{"compound": "a-ZnO-GeO₂-WO₃-In₂O₃ (19.6 mol% GeO₂, 12.4 mol% WO₃ and 3.1 mol% In₂O₃, balance ZnO)", "method": "ML-DFT-r2SCAN", "remark": "a learned potential made the glass", "static dielectric constant ε0": 13}
{"compound": "amorphous Sn70Ga18S12 oxide", "method": "ML-DFT-r2SCAN", "remark": "a learned potential made the glass", "static dielectric constant ε0": 13}
{"compound": "amorphous Zr73Ca14Si13 oxide", "method": "ML-DFT-r2SCAN", "remark": "a learned potential made the glass", "static dielectric constant ε0": 19}
{"compound": "a-Si₀.₈₂C₀.₁₃N₀.₀₅ (2.484 g/cc)", "method": "ML-DFT-r2SCAN", "remark": "a learned potential made the glass", "static dielectric constant ε0": 18}